{"formula": "monoclinic intermetallic Pt2Zn5", "sg": "No. 15", "xc": "ML-DFT-r2SCAN", "electronic DOS g(E_F) [per eV per atom]": 0.277}